ML-r2SCAN+D3 gives a-S$_{68}$Ge$_{23}$As$_{9}$ (remark: a learned potential made the glass) an estimated gap without tail states of 2.41 eV.